Machine-learning estimates, not calculations

monoclinic hafnia, Sn<sub>Hf</sub>-N<sub>i</sub>; ML-predicted HSE06; pairing energy ((Sn<sub>Hf</sub>–N<sub>i</sub>)<sup>5-</sup> formed from Sn<sub>Hf</sub><sup>2-</sup> + N<sub>i</sub><sup>3-</sup>, positive = bound) -0.76 eV